crystal & space group & theory & bulk resistivity times mean free path along the axis where the product is largest [×10⁻¹⁶ Ω m²] \\
\hline
Ba6Cu3Ag2Au4 & Cm & ML-r²SCAN & 48.0 \\